ML-r2SCAN gives FrF (space group P63/mmc) an ε_∞ (r2SCAN) of 2.5.